Provenance: each value below was estimated by a machine-learned model emulating the named method, and none was calculated or measured. Some random noise has been added.

Density functional theory with estimated HSE puts the E<sub>bind</sub> for neutral defects (isolated defects minus complex) for the scandium interstitial paired with the zirconium interstitial in alpha-GaN at 0.4 eV.
Here the pair binding energy (energy released on pairing) for neutral pair from neutral constituents for H on O's site next to Sn on Si's site in ZrSiO4 (I41/amd) is given by estimated HSE as 1.0 eV.
The short answer is that the estimated HSE binding energy (positive if they attract) (between neutral defects) for a Cl–Cl defect pair (Cl_i–Cl_O) in rutile (titanium dioxide) is 1.6 eV.
Entry for B on N's site next to S on O's site in Si2N2O (Cmc21): estimated HSE pair binding energy for neutral pair from neutral constituents (positive = bound) = 1.50 eV.
For the binding energy (positive if they attract) (between neutral defects) for Bi on B's site next to Sb on N's site in BN (F-43m), the estimated HSE value is about -1.5 eV.
As for C on O's site next to N on O's site in monoclinic ZrO2 (P21/c), the binding energy of the complex for neutral pair from neutral constituents (isolated defects minus complex) with estimated HSE comes out at 1.9 eV.
Evaluating the binding energy (positive if they attract) (between neutral defects) for Sr substituting for B paired with Zr substituting for B (SrB–ZrB) in h-boron nitride with estimated HSE gives 5.0 eV.
The binding energy E_b (> 0 is attractive) for neutral defects obtained with estimated HSE for the Al_{Cu}–Si_{O} pair in Cu2O (Pn-3m) is 1.1 eV.
The estimated HSE binding energy Eb (neutral defects, isolated defects minus complex) for a substitutional gallium impurity at the germanium site complexed with the boron interstitial in rutile GeO2 is 3.8 eV.
We consider Ni on Ti's site next to interstitial W in anatase TiO2 (I41/amd), for which the estimated HSE association energy (neutral pair from neutral constituents, positive means attraction) is 4.7 eV.
Checked the estimated HSE defect binding energy (pair and separate parts all uncharged, positive means bound) for aluminum substituting for Mo and the hydrogen adatom side by side in 1L MoS2 and got about 2.13 eV.
Evaluating the neutral-state binding energy for the O_S substitutional defect next to an extra molybdenum atom on the monolayer in 1L MoS2 with estimated HSE gives 1.3 eV.
The value we adopt for the estimated HSE Eb (> 0 is attractive) for neutral pair from neutral constituents of a complex of an arsenic vacancy defect and tantalum incorporated on the gallium sublattice (Vac_As–Ta_Ga) in zinc-blende GaAs is 1.8 eV.
The complex binding energy (neutral pair from neutral constituents, energy cost of separating the pair) for a defect pair of Cr in an interstitial position and a substitutional C impurity at the N site in beta-Si3N4, according to estimated HSE, is 4.5 eV.
